Neural-network predictions for real and hypothetical materials (not simulated directly).

When FrLaZnSe3 (space group Cmcm) (at 300 K) is calculated with ML-r2SCAN+rVV10, the κL,c is 0.84 W/m-K.
We ran ML-r2SCAN+U on EuV3O8 (space group Amm2) (at 300 K) and found that its κL,c is 2.25 W/m-K.
When monoclinic O5 Pa1 V1 (space group C2/m) (at 300 K) is calculated with ML-r2SCAN+U, the κL,c is 2.85 W/m-K.
We ran ML-r2SCAN+rVV10 on monoclinic Au1 O5 Se2 (space group C2/c) (at 300 K) and found that its κL,c is 2.73 W/m-K.
We ran ML-r2SCAN+U on InKVF6 (space group P312) (at 300 K) and found that its κL,c is 1.65 W/m-K.
We ran ML-r2SCAN+rVV10 on tetragonal K2 Mg1 S4 Si1 (space group P4/nbm) (at 300 K) and found that its κL,c is 3.14 W/m-K.
When monoclinic Ag2 Cd1 Se1 Sn1 Te3 (space group Cm) (at 300 K) is calculated with ML-r2SCAN+rVV10, the κL,c is 0.63 W/m-K.
We ran ML-r2SCAN+rVV10 on H8C7S2N7 (space group P21/c) (at 300 K) and found that its κL,c is 1.34 W/m-K.